ML-r2SCAN+rVV10 predicts that a Ca3VN3 (010)/lead fluoride (110) junction (remark: this method failed a lab check) has a work of separation of 1.36 J/m².